{"compound": "Ti3Nb12VIr3Rh7", "space_group": "P6/mmm", "method": "ML-r2SCAN meta-GGA", "remark": "probably metallic, and in good metals electrons carry most of the heat", "κ_min [W/m·K]": 1.02}
{"compound": "Pd4SiP", "space_group": "Pnma, No. 62", "method": "ML-r2SCAN meta-GGA", "remark": "probably metallic, and in good metals electrons carry most of the heat", "κ_min [W/m·K]": 0.84}